Q: What does ML-r²SCAN give for Sr2AgAsW2SO10 in Cm?
A: The electronic permittivity by r2SCAN is 3.5.

Q: What does ML-HSE give for BaCa8As6 in R-3?
A: The electronic permittivity is 6.7.